Chapter 3 focuses on NbMnV, with an ML-estimated Young's modulus of 210 gigapascals.
Chapter 3 focuses on MgZrFe2Bi2, with an ML-estimated Young's modulus of 102 gigapascals.